At the ML-r²SCAN level, Ca14Si7Te4Pt15 (I4/mmm) shows a Poisson's ratio ν of 0.298.

At the ML-r²SCAN level, YSc4Mn2Cu4Sn2Ge4 (Immm) shows a Poisson's ratio ν of 0.234.

At the ML-r²SCAN level, Co2AuZn4 (Cmmm) shows a Poisson's ratio ν of 0.335.

At the ML-r2SCAN+rVV10 level, CsPdPaSe3 (P21/m) shows a Poisson's ratio ν of 0.302.

At the ML-r²SCAN level, Y3Pd2Cu (P21/m) shows a Poisson's ratio ν of 0.362.

According to ML-r2SCAN+rVV10, Sm2GeSe (P4/mmm) has a Poisson's ratio ν of 0.238.

At the ML-r²SCAN level, Mn2Sn3S3O7 (P-6c2) shows a Poisson's ratio ν of 0.312.

According to ML-r²SCAN, Zn2RhIr3Ga4 (P-4m2) has a Poisson's ratio ν of 0.364.

According to ML-r²SCAN, MgSc7 (Fm-3m) has a Poisson's ratio ν of 0.251.

At the ML-r²SCAN level, V5NiRh4 (P4/mmm) shows a Poisson's ratio ν of 0.325.

At the ML-r²SCAN level, YMg2W (Cmcm) shows a Poisson's ratio ν of 0.281.

At the ML-r²SCAN level, Lu3PtCo (Cmcm) shows a Poisson's ratio ν of 0.314.

According to ML-r²SCAN, Ti8RhPd3 (P4/mmm) has a Poisson's ratio ν of 0.315.

According to ML-r²SCAN, Sc4CSeS2 (P2/m) has a Poisson's ratio ν of 0.213.

According to ML-r2SCAN+rVV10, Ti2Bi2Te2O5 (I4/mmm) has a Poisson's ratio ν of 0.252.

At the ML-r²SCAN level, Mn4SiAg4 (P42/nbc) shows a Poisson's ratio ν of 0.323.

According to ML-r²SCAN, BaMg4Ir2 (Cmmm) has a Poisson's ratio ν of 0.294.

At the ML-r²SCAN level, NiIr8 (I4/mmm) shows a Poisson's ratio ν of 0.255.

At the ML-r²SCAN level, MgTlON (P4/mmm) shows a Poisson's ratio ν of 0.297.

At the ML-r²SCAN level, UTi12Ni6Sb4As2 (I-4m2) shows a Poisson's ratio ν of 0.287.

According to ML-r2SCAN+U, BaMn(SeO4)2 (P-1) has a Poisson's ratio ν of 0.272.

According to ML-r²SCAN, La2Ga3 (Cmcm) has a Poisson's ratio ν of 0.223.

At the ML-r²SCAN level, Zr2Ag3Al2 (C2/m) shows a Poisson's ratio ν of 0.302.

According to ML-r2SCAN+U, MgMnGe2O6 (C2/c) has a Poisson's ratio ν of 0.287.

According to ML-r²SCAN, Ba4CaAl5Sn (P-6m2) has a Poisson's ratio ν of 0.227.

According to ML-r²SCAN, Cd3BeTe4 (I-42m) has a Poisson's ratio ν of 0.323.

At the ML-r2SCAN+U level, Ca3Cu8MoP5O26 (P-1) shows a Poisson's ratio ν of 0.300.

According to ML-r2SCAN+rVV10, Si(SLaN)2 (P-1) has a Poisson's ratio ν of 0.289.

According to ML-r²SCAN, Sc3W2Ir (P4/mmm) has a Poisson's ratio ν of 0.325.

At the ML-r²SCAN level, Pd3PtIr4 (R3) shows a Poisson's ratio ν of 0.335.

At the ML-r²SCAN level, Y10IrBe3 (P63/mmc) shows a Poisson's ratio ν of 0.300.

According to ML-r2SCAN+rVV10, Ba2CaYTe4 (P2/m) has a Poisson's ratio ν of 0.258.